{"formula": "BaMg2Cu", "sg": "Cmcm", "xc": "ML-DFT (r2SCAN)", "imaginary part of the dielectric constant due to interband transitions at 1.5 eV": 16.7}